Estimated by a model fitted to DFT

ThN(100)/YF3(111) was studied in estimated r2SCAN+rVV10 (remark: this method failed a lab check: work of separation), where its work of separation equals 1.2 J/m².
Within estimated r2SCAN+rVV10, MgSc2S4(100)/Ag2ZnSnS4(001) is found to have a work of separation of 0.5 J/m².